Surrogate-model predictions

* zinc-blende GaSb, F on Sb's site next to interstitial C: surrogate HSE06 binding energy (positive if they attract) (Fermi level at the valence band's top) 1.38 eV